Learned estimates of DFT results for known or invented materials (not simulated directly):

When Li₆Mo₂O₇ClF₃ in No. 156 is calculated with ML-hybrid DFT (HSE06), the electronic permittivity is 2.65.
When YbGd7Ti8Sb8O48 in I41/a is calculated with ML-hybrid DFT (HSE06), the electronic permittivity is 4.25.
We ran ML-hybrid DFT (HSE06) on Fe2Rh2Se3S3 in R-3 and found that its electronic permittivity is 17.7.
We ran ML-DFT (r2SCAN) on Mg₆Sn₂Ge in No. 71 and found that its electronic permittivity is 15.2.